# Predictions of a model fitted to DFT for real and hypothetical materials (not simulated directly)

| crystal | symmetry | system | functional | remark | transition level above valence band (+1/0) [eV] |
|---|---|---|---|---|---|
| monoclinic Ag2Al2TeS3 | C2, monoclinic | point defect Te_Al | ML-hybrid DFT (HSE06) | further charges may be stable | 1.1 |
| rhombohedral HgCd2O3 | R-3m, rhombohedral | point defect H_i | ML-DD-RSH-CAM | further charges may be stable | 2.0 |
| monoclinic Ga3AlN4 | Pm, monoclinic | point defect Mg_Al | ML-hybrid DFT (HSE06) | further charges may be stable | 0.0 |
| tetragonal K4Ce2Ga4P4O21 | I4_1/amd, tetragonal | point defect V_O | ML-r2SCAN with HSE06 band edges | further charges may be stable | 1.5 |
| orthorhombic MgB4O7 | Ama2, orthorhombic | point defect V_O | ML-DD-RSH-CAM | further charges may be stable | 5.5 |
| tetragonal La2ZrN2Te2 | I4/mmm, tetragonal | point defect C_N | ML-r2SCAN with HSE06 band edges | further charges may be stable | 0.1 |
| orthorhombic Ba2GeS4 | Pnma, orthorhombic | point defect N_S | ML-r2SCAN with HSE06 band edges | further charges may be stable | 1.0 |
| orthorhombic Mg2InSbN4 | Pmn2_1, orthorhombic | point defect H_i | ML-r2SCAN with HSE06 band edges | further charges may be stable | 2.2 |
| RaGa2GeS6 | P1 | Ge on Ra's site | ML-r2SCAN+rVV10 with HSE06 band edges | further charges may be stable | 0.7 |
| tetragonal Sr2ZnMoO6 | - | point defect H_i | ML-r2SCAN with HSE06 band edges | further charges may be stable | 3.1 |
| monoclinic SnTiO3 | C2/m, monoclinic | point defect Sn_i | ML-r2SCAN with HSE06 band edges | further charges may be stable | 2.1 |
| monoclinic YAl7N8 | Cm, monoclinic | point defect Ti_Al | ML-hybrid DFT (HSE06) | further charges may be stable | 3.3 |
| calcium ferrite-type SrIn2O4 | - | point defect Hf_In | ML-DD-RSH-CAM | further charges may be stable | 4.7 |
| Sr2MgBi2 | Cmc21 | Sn on Bi's site | ML-hybrid DFT (HSE06) | further charges may be stable | 0.0 |
| HgGa2Se2O2 | R-3m | Sn on Ga's site | ML-r2SCAN+rVV10 with HSE06 band edges | further charges may be stable | 1.8 |
| tetragonal SrS3 | P-42_1m, tetragonal | point defect P_S | ML-hybrid DFT (HSE06) | further charges may be stable | 0.6 |